compound	symmetry	case	functional	remark	result
amorphous SiO2/HfO2 with an oxide layer of 75% Ba and 25% Sc	-	-	ML-r²SCAN	a learned potential made the glass; this method failed a lab check; the HfO2 is largely crystalline	threshold voltage shift -1.135 V
TaAg3Te2O2	Cmm2	(100)-oriented surface, from the bulk band edges	ML-r2SCAN+rVV10	-	VBM depth below vacuum 4.78 eV